compound & space group & system & theory & remark & result \\
\hline
Os(0001)–monolayer WSi2N4 interface & - & - & ML-r²SCAN+rVV10 & - & energy per unit area to separate the interface into unrelaxed slabs 0.5 J m⁻² \\
monoclinic TaGa2Ge2 & No. 5 & - & ML-r²SCAN & - & shear modulus G 67 GPa \\
tetragonal Sr3Ti2O7(001) contacted by rhombohedral Pt3Te4(0001) & - & - & ML-r²SCAN+rVV10 with HSE06 band edges & this method failed a lab check & barrier height ΦBn 2.5 eV \\
tetragonal Ca2NiSi2O7 & No. 113 & - & ML-r²SCAN & - & static k value 10 \\
MgMnB4 & Pbam & - & ML-r²SCAN & - & estimated energy band gap 0.0 eV \\
(001)-oriented orthorhombic BaCaPt2O6 surface & No. 63 & - & ML-r²SCAN & - & ionization potential 2.0 eV \\
(11-23)-oriented rhombohedral Zr4Nb5Mo3 surface & No. 166 & - & ML-r²SCAN & - & surface energy 2.3 J m⁻² \\
tetragonal PmPt2B2N & No. 123 & - & ML-r²SCAN & - & ΔHf -0.9 eV/atom \\
rhombohedral NiWF6 & No. 148 & - & ML-r²SCAN+U and HSE06 & - & clamped-ion dielectric permittivity ε(∞) 2.5 \\
monoclinic C10H14 & No. 14 & - & ML-r²SCAN & without LO-TO splitting & maximum zone-center phonon frequency (no LO-TO splitting) 3305 cm-1 \\
AlAs1−xSbx (x = 0.75)–InxAl1−xAs (x = 0.25) heterointerface, coherently strained to (110)-oriented InAs & - & - & ML-HSE06 with spin–orbit coupling & this method failed a lab check & VBO (AlAs0.25Sb0.75 relative to In0.25Al0.75As) 0.3 eV \\
orthorhombic SrCaRhP & No. 38 & - & ML-r²SCAN & - & ΔHf -0.9 eV/atom \\
monoclinic Ba2CaAl2P4 & No. 12 & Ti incorporated on the P sublattice (Ti_P) & ML-HSE06 & further charges may be stable & (+1/0) charge transition level above the VBM 0.5 eV \\
Fd-3m LaRu2(110) on R3m MoS2(0001) & - & - & ML-r²SCAN+rVV10 with HSE06 band edges & this method failed a lab check & barrier height ΦBn 0.5 eV \\
B-ended NbB2(0001) with a Pd(001) overlayer & - & - & ML-r²SCAN+rVV10 & this method failed a lab check & work of separation (WoS) 4.3 J m⁻² \\
triclinic BaLa5W2O12Cl5 & No. 2 & - & ML-r²SCAN+rVV10 & - & shear modulus G 44 GPa \\